Y3Ga3Al2 (space group Cmcm) was studied in ML-DFT-r2SCAN, where its interband ε$_2$ at 1.5 eV equals 22.2.

Within ML-DFT-r2SCAN, AgSn$_5$Te$_4$ (space group Cmcm) is found to have a 450 nm reflectance of 70.6 %.